Output of a DFT surrogate for possibly hypothetical materials (not calculations)

When Sr4TiSeI2 (P2/m) is calculated with ML-r2SCAN+rVV10, the ΔE$_{f}$ is -1.2 eV/atom.

When a film of Y$_{3}$Al on a-HfO$_{2}$, with 4.5 interfacial O atoms per nm² is calculated with ML-r²SCAN (remark: a learned potential made the glass), the unrelaxed work of adhesion is 3.8 J m⁻².

We ran ML-r²SCAN on a film of Au$_{3}$Ba on a-Al$_{2}$O$_{3}$, with 2 interfacial O atoms per nm² (remark: a learned potential made the glass; this method failed a lab check) and found that its WF_eff is 4.0 eV.

When Mg4AlZn3Ag6Pd2 (I4/mmm) is calculated with ML-r²SCAN, the bulk modulus K is 96 GPa.

When K8ScTe4 (F-43m) is calculated with ML-r2SCAN+rVV10, the estimated band gap is 0.0 eV.

We ran ML-r2SCAN with HSE06's shift on amorphous silicon lanthanum tantalum oxynitride (La/(Si+La+Ta) = 0.2, Ta/(Si+La+Ta) = 0.15, N/(N+O) = 0.6) (remark: a learned potential made the glass; this method failed a lab check) and found that its estimated optical band gap (Tauc) is 3.7 eV.

When I4/mmm Tb$_{2}$O$_{2}$Te (103)/F-43m ZnTe (100), coincidence cell 2 is calculated with ML-r2SCAN+rVV10 with HSE06 band edges (remark: 4f levels left out), the valence-band offset (Tb$_{2}$O$_{2}$Te minus ZnTe) is -0.3 eV.

We ran ML-r2SCAN+rVV10 with HSE06 band edges on I4/mmm VNi3(001) on I-42d AgGaSe2(101) (remark: this method failed a lab check) and found that its Schottky barrier Φ$_{n}$ is 0.3 eV.

When La2Fe6Sn3 (P-62m) is calculated with ML-r²SCAN, the estimated band gap is 0.0 eV.

We ran ML-r2SCAN+U+rVV10 on trigonal AgLiGeF$_{6}$ (10-13) (P-31c, #163) and found that its ionization potential (IP) is 7.3 eV.

We ran ML-r2SCAN+rVV10 on a learned potential's paths on C migration by the vacancy mechanism in K2Mg(CO3)2 (R-3m) (charge: 2, path: the easiest) and found that its activation barrier for hopping is 1.4 eV.

When orthorhombic BrF (Pbca, #61) is calculated with ML-r2SCAN+rVV10, the electron effective mass m* is 2.2 mₑ.